Estimates, from a fitted model

# ML-estimated energy of formation [eV/atom]; ML-estimated characteristic Debye temperature [K]
Hf2Zn (I4/mmm) | -0.21 275
ZrPdF6 | -3.00 252
orthorhombic TeF6 | -2.07 179
Cd2O6 | -0.53 315
CuMo6O13 | -1.92 513
NaAlSe2O6 (Pnma) | -1.80 425
NaRb2NdBr6 | -2.11 144
V0.96P0.04S1.043 (Pnma) | -1.16 452
KHCl2 | -1.53 229
Ti3O4 | -3.09 675
HfMnCd3Sb4 | -0.26 178
Pr3Pt | -0.66 150
HfAl0.45Zn2.55 | -0.34 314
Li9Sc4BiO12 | -2.74 564
Ge3N | 0.04 346
SmIO | -2.99 202
CuRuO3 (R-3c) | -0.99 441
NI (P21/c) | 0.57 120
Ag9F8 | -1.05 200
CeIr13 | -0.14 336
ZrN0.476O0.084 | -1.58 400
Cu0.96Sb0.04 | -0.01 327
Ce2C2O2 | -2.25 320
Ti0.25Nb0.75C0.9 | -0.82 806